Estimates for ideal, clean interfaces

We ran ML-r2SCAN+rVV10 on Pm-3m BaNbO3(110) on C2/m Nb2Se(100) and found that its W_sep is 1.21 J/m2.